# Output of a DFT surrogate for known or invented materials

When Y on Li's site in Li2Ga7 in R3m is calculated with ML-r2SCAN with HSE06 band edges (remark: further charges may be stable), the transition level below conduction band (0/-1) is 0.01 eV.